ML-r²SCAN gives Y3IrAg2In3 [P-62m] a reflectance (dip in reflectance) of 41.8 %.
ML-r²SCAN gives W2Ni3Zr4 [C2/m] a reflectance (dip in reflectance) of 50.8 %.
ML-r2SCAN+rVV10 predicts that Hf4Sc3PdSN10 [I-4m2] has a reflectance (dip in reflectance) of 23.3 %.
ML-r²SCAN predicts that SrSc2Al2 [I4/mmm] has a reflectance (dip in reflectance) of 40.0 %.